Estimates, from a fitted model

Columns: ML-estimated high-frequency dielectric constant; ML-estimated bulk modulus [gigapascals]; ML-estimated volume per atom [Å³]; ML-estimated thermal conductivity [W/(m K)]; ML-estimated Debye temperature [K]
orthorhombic Yb0.94In0.06F3 (Pnma) is 2.37, 85, 12.0, 2.15, 353
Al0.64In0.13Ga0.2116Au0.0184N is 4.62, 185, 11.3, 10.8, 682
Zn0.08Cu0.92Cl is 3.74, 39.1, 20, 0.64, 191
Sr2GeC2 is 7.4, 54, 21, 3.09, 308
Bi2SrSe4 is 15.0, 42.0, 29, 0.76, 183
Ru0.97Os0.03O2 is 16.3, 279, 10.4, 29.0, 571
CrAsSe is 13.0, 53, 19.1, 3.89, 283
Be3As2Cl12 is 3.00, 8.9, 26, 1.33, 175